Estimated by a model fitted to DFT

compound & space group & system & theory & remark & depth of the +2/+1 level below the CBM [eV] \\
\hline
4H-SiC & P63mc & complex of the S_C substitutional defect and a single Te atom replacing C at nearest-neighbour separation & ML-estimated HSE06 & shallow levels aren't counted & 0.7 \\